Rough figures, taken from calculations and perturbed at random

| crystal | symmetry | system | functional | remark | result |
|---|---|---|---|---|---|
| gallium monoarsenide | - | As–As defect pair (As_{Ga}–As_{Ga}) | approximate DFT-HSE06 | the host may rearrange around As_Ga–As_Ga(0) | (2+/0) level relative to the valence band maximum 0.87 eV |
| 4H-SiC | P63mc | Cl on C's site next to Si on C's site | approximate DFT-HSE06 | - | (3+/2+) level relative to the valence band maximum 1.94 eV |
| CdTe | F-43m | Si migration by the vacancy mechanism, zinc-blende, on Cd's site, paired with a vacancy of Cd, charge 0 | approximate DFT-r2SCAN | - | Em (3D) 1.65 eV |
| α-quartz silicon(IV) oxide | P3_221 | B–Mg defect pair (B_{Si}–Mg_{Si}) | approximate DFT-HSE06 | - | (0/−) level relative to the valence band maximum 3.63 eV |
| GaP | F-43m | Al migration by the vacancy mechanism, zinc-blende, on Ga's site, paired with a vacancy of Ga, charge -3 | approximate DFT-r2SCAN | - | Em (3D) 2.09 eV |
| HfO2 | Pca21 | Ti on Hf's site next to interstitial O | approximate DFT-HSE06 | - | complex binding energy (Ti_{Hf}⁻ + O_{i}²⁻ → (Ti_{Hf}–O_{i})³⁻, positive = bound) 0.27 eV |
| indium gallium zinc oxide | P2/m | F–H defect pair (F_{O}–H_{i}), ordered alloy | approximate DFT-HSE06 | - | complex binding energy (F_{O}⁺ + H_{i}⁺ → (F_{O}–H_{i})²⁺, positive = bound) -0.23 eV |
| α-Al2O3 | R-3c | Cl on O's site next to Hf on Al's site | approximate DFT-HSE06 | the host may rearrange around Cl_O–Hf_Al(-3); some electrons of Cl_O–Hf_Al(-3) may be the host's own; a lower state of Cl_O–Hf_Al(-3) may be missing; the host may rearrange around Cl_O(-1); some electrons of Hf_Al(-2) may be the host's own | complex binding energy (Cl_{O}⁻ + Hf_{Al}²⁻ → (Cl_{O}–Hf_{Al})³⁻, positive = bound) 2 eV |
| beta-Ga2O3 | C2/m | In on Ga's site next to Li on Ga's site | approximate DFT-HSE06 | - | complex binding energy (Fermi level at the conduction band minimum, positive = bound) -0.23 eV |
| MgO | Fm-3m | Cl migration by the interstitial mechanism, rock-salt, charge -1 | approximate DFT-r2SCAN | - | Em (3D) 1.43 eV |
| strontium titanium trioxide | I4/mcm | migration of the Br interstitial, tetragonal, q = -1 | approximate DFT-r2SCAN | r2SCAN's barrier changed by +0.34 eV from the smaller supercell to the larger, so it may not be converged in the cell's size | Em (3D) 2.11 eV |
| zinc telluride | - | migration of the In interstitial, q = +1 | approximate DFT-r2SCAN | The lowest form's or the saddle's largest moves, in the smaller cell and then in HSE06, add up to over 0.8 Å, so HSE06's value is less sure | Em (3D) 0.87 eV |
| red copper oxide | Pn-3m | N–vacancy defect pair (N_{O}–V_{O}) | approximate DFT-HSE06 | - | complex binding energy (Fermi level at the conduction band minimum, positive = bound) 0.21 eV |
| boron nitride | F-43m | migration of the K interstitial, zinc-blende, q = +1 | approximate DFT-r2SCAN | - | Em (3D) 1.36 eV |
| wurtzite AlN | P63mc | Ge on Al's site next to a vacancy of N | approximate DFT-HSE06 | - | complex binding energy (Ge_{Al}⁻ + V_{N}⁻ → (Ge_{Al}–V_{N})²⁻, positive = bound) 2.54 eV |
| disilicon dinitride oxide | Cmc2_1 | migration of the B interstitial, orthorhombic, q = -1 | approximate DFT-r2SCAN | - | migration energy for two-dimensional diffusion in the (0 0 1) plane 3.39 eV |